1. monoclinic RaSrCeZrO6 (P2_1), temperature: 300: ML-r²SCAN r2SCAN-BTE orientationally averaged lattice thermal conductivity at 300 K in the isotopically pure limit 1.58 W/(m K)
2. monoclinic Ca2LuNO6 (P2_1/c), T = 300 K: ML-r²SCAN isotopically pure lattice thermal conductivity 3.24 W/(m K)
3. orthorhombic Cs-In-Bi compound Cs3InBi2 (Ibam): ML-r²SCAN+rVV10 r2SCAN-BTE orientationally averaged lattice thermal conductivity at 300 K in the isotopically pure limit 0.41 W/(m K)
4. trigonal Ag2HgSiS4 (P-3): ML-r²SCAN+rVV10 r2SCAN-BTE orientationally averaged lattice thermal conductivity at 300 K in the isotopically pure limit 0.35 W/(m K)
5. rhombohedral Sr3AcRhO6 (strontium actinium rhodium oxide) (R-3c), T = 300 K: ML-r²SCAN isotopically pure lattice thermal conductivity 3.7 W/(m K)
6. orthorhombic Sr10La10ScAlO28 (Cmm2): ML-r²SCAN r2SCAN-BTE orientationally averaged lattice thermal conductivity at 300 K in the isotopically pure limit 2.08 W/(m K)
7. V2OF8 (C2/c), at 300 K: ML-r²SCAN+U isotopically pure lattice thermal conductivity 1.11 W/(m K)
8. KTaW2Si6N12 (P-62m), temperature: 300: ML-r²SCAN r2SCAN-BTE orientationally averaged lattice thermal conductivity at 300 K in the isotopically pure limit 82 W/(m K)
9. cubic Cd4Al6O12S (I-43m), T = 300 K: ML-r²SCAN isotopically pure lattice thermal conductivity 8.9 W/(m K)
10. rhombohedral ZnGa4As4O (R3m): ML-r²SCAN r2SCAN-BTE orientationally averaged lattice thermal conductivity at 300 K in the isotopically pure limit 13.4 W/(m K)
11. Al4BiSb3 (R3m), at 300 K: ML-r²SCAN+rVV10 isotopically pure lattice thermal conductivity 29.2 W/(m K)
12. Na3Li2Sc3Ga2O10 (P2/m): ML-r²SCAN r2SCAN-BTE orientationally averaged lattice thermal conductivity at 300 K in the isotopically pure limit 5.2 W/(m K)
13. monoclinic SrCu(CO3)2 (P2_1): ML-r²SCAN r2SCAN-BTE orientationally averaged lattice thermal conductivity at 300 K in the isotopically pure limit 1.73 W/(m K)
14. monoclinic Cs4NbVTe2Se4 (C2/m), T = 300 K: ML-r²SCAN+rVV10 isotopically pure lattice thermal conductivity 0.34 W/(m K)
15. orthorhombic Cs2Li2B4S9 (Fmm2): ML-r²SCAN+rVV10 r2SCAN-BTE orientationally averaged lattice thermal conductivity at 300 K in the isotopically pure limit 0.55 W/(m K)
16. Mg3MoN4 (C2), at 300 K: ML-r²SCAN isotopically pure lattice thermal conductivity 20.2 W/(m K)
17. cubic Pr2Sn2O7 (praseodymium tin oxide) (Fd-3m), temperature: 300: ML-r²SCAN+rVV10 r2SCAN-BTE orientationally averaged lattice thermal conductivity at 300 K in the isotopically pure limit 6.7 W/(m K)
18. monoclinic Li4CoSiO6 (C2), T = 300 K: ML-r²SCAN isotopically pure lattice thermal conductivity 11.4 W/(m K)
19. tetragonal Fe11Mo6O32 (iron molybdenum oxide) (P-42m), T = 300 K: ML-r²SCAN isotopically pure lattice thermal conductivity 2.69 W/(m K)
20. trigonal Sc2Sn2O7 (scandium tin oxide) (P-3), T = 300 K: ML-r²SCAN isotopically pure lattice thermal conductivity 6.2 W/(m K)
21. triclinic C7H8N2O3S (P1), T = 300 K: ML-r²SCAN isotopically pure lattice thermal conductivity 1.68 W/(m K)
22. monoclinic Al3AsOS2 (Cm), T = 300 K: ML-r²SCAN+rVV10 isotopically pure lattice thermal conductivity 16.6 W/(m K)
23. monoclinic KGd2GaGe2O9 (C2/c), T = 300 K: ML-r²SCAN isotopically pure lattice thermal conductivity 2.48 W/(m K)
24. orthorhombic ZnAl2SiN4 (Pmn2_1): ML-r²SCAN+rVV10 r2SCAN-BTE orientationally averaged lattice thermal conductivity at 300 K in the isotopically pure limit 76 W/(m K)